{"formula": "amorphous Ti58Si35La7 oxide", "xc": "ML-r²SCAN+rVV10", "remark": "a learned potential made the glass", "formation energy per atom [eV per atom]": -3.2}
{"formula": "non-crystalline Se47Ga33Si20", "xc": "ML-r²SCAN+rVV10", "remark": "a learned potential made the glass", "formation energy per atom [eV per atom]": -0.4}
{"formula": "amorphous Si67Al33 oxynitride with 22% N", "xc": "ML-r²SCAN+rVV10", "remark": "a learned potential made the glass", "formation energy per atom [eV per atom]": -2.5}
{"formula": "a-Mo73Al27", "xc": "ML-r2SCAN", "remark": "a learned potential made the glass", "formation energy per atom [eV per atom]": 0.1}
{"formula": "amorphous La80Te20 oxide", "xc": "ML-r²SCAN+rVV10", "remark": "a learned potential made the glass", "formation energy per atom [eV per atom]": -3.1}
{"formula": "a-In67Sb22P11", "xc": "ML-r²SCAN+rVV10", "remark": "a learned potential made the glass", "formation energy per atom [eV per atom]": 0.0}
{"formula": "non-crystalline GeO2-MgO-SiO2 (36 mol% MgO and 18 mol% SiO2, balance GeO2)", "xc": "ML-r²SCAN+rVV10", "remark": "a learned potential made the glass", "formation energy per atom [eV per atom]": -2.3}
{"formula": "a-Fe56Co23P21", "xc": "ML-r2SCAN", "remark": "a learned potential made the glass", "formation energy per atom [eV per atom]": -0.1}
{"formula": "non-crystalline ZnO-SnO2-Al2O3-Ga2O3 (31.4 mol% SnO2, 13.8 mol% Al2O3 and 11.9 mol% Ga2O3, balance ZnO)", "xc": "ML-r²SCAN+rVV10", "remark": "a learned potential made the glass", "formation energy per atom [eV per atom]": -2.1}
{"formula": "non-crystalline Ni49Fe36N15", "xc": "ML-r2SCAN", "remark": "a learned potential made the glass", "formation energy per atom [eV per atom]": 0.1}
{"formula": "non-crystalline Se40S25Si18Ge17", "xc": "ML-r²SCAN+rVV10", "remark": "a learned potential made the glass", "formation energy per atom [eV per atom]": -0.4}
{"formula": "non-crystalline Zr0.38Si0.32Ti0.3O2", "xc": "ML-r²SCAN+rVV10", "remark": "a learned potential made the glass", "formation energy per atom [eV per atom]": -3.3}
{"formula": "amorphous B27H52C21 at 1.297 g/cm³", "xc": "ML-r²SCAN+rVV10", "remark": "a learned potential made the glass", "formation energy per atom [eV per atom]": -0.1}
{"formula": "non-crystalline As82O18 (density 2.385 g/cm³)", "xc": "ML-r²SCAN+rVV10", "remark": "a learned potential made the glass", "formation energy per atom [eV per atom]": -0.1}
{"formula": "amorphous La97Co3 oxide", "xc": "ML-r²SCAN+rVV10", "remark": "a learned potential made the glass", "formation energy per atom [eV per atom]": -3.6}
{"formula": "non-crystalline S66Ge23Si6Se5", "xc": "ML-r²SCAN+rVV10", "remark": "a learned potential made the glass", "formation energy per atom [eV per atom]": -0.3}
{"formula": "non-crystalline Si0.67C0.33 (density 2.610 g/cm³)", "xc": "ML-r²SCAN+rVV10", "remark": "a learned potential made the glass", "formation energy per atom [eV per atom]": 0.2}
{"formula": "non-crystalline Si0.37C0.63 (density 2.712 g/cm³)", "xc": "ML-r²SCAN+rVV10", "remark": "a learned potential made the glass", "formation energy per atom [eV per atom]": 0.4}
{"formula": "amorphous Te29Fe25K24In22 oxide", "xc": "ML-r²SCAN+rVV10", "remark": "a learned potential made the glass", "formation energy per atom [eV per atom]": -1.7}
{"formula": "non-crystalline ZnO-TiO2-Ga2O3-WO3 (26.3 mol% TiO2, 8.4 mol% WO3 and 5.3 mol% Ga2O3, balance ZnO)", "xc": "ML-r²SCAN+rVV10", "remark": "a learned potential made the glass", "formation energy per atom [eV per atom]": -2.2}
{"formula": "non-crystalline B2O3-Al2O3-SiO2-P2O5 (31.9 mol% SiO2, 16.8 mol% Al2O3 and 13.4 mol% P2O5, balance B2O3)", "xc": "ML-r²SCAN+rVV10", "remark": "a learned potential made the glass", "formation energy per atom [eV per atom]": -2.7}
{"formula": "non-crystalline Nb2O5-B2O3-GeO2-TiO2 (19.5 mol% B2O3, 14.2 mol% GeO2 and 8.8 mol% TiO2, balance Nb2O5)", "xc": "ML-r²SCAN+rVV10", "remark": "a learned potential made the glass", "formation energy per atom [eV per atom]": -2.7}
{"formula": "non-crystalline Te53Ge28Si10As9", "xc": "ML-r²SCAN+rVV10", "remark": "a learned potential made the glass", "formation energy per atom [eV per atom]": 0.1}
{"formula": "non-crystalline MgO/ZnO-doped SnO2 (14 mol% MgO and 5 mol% ZnO)", "xc": "ML-r²SCAN+rVV10", "remark": "a learned potential made the glass", "formation energy per atom [eV per atom]": -1.9}